Task: estimate the ML-r2SCAN result for Na1 O9 V2 Y1 Zr1 in P-4.
Answer: Tr(κ<sub>L</sub>)/3 of the isotopically pure material at 300 K (BTE, r2SCAN functional) 2.94 W m-1 K-1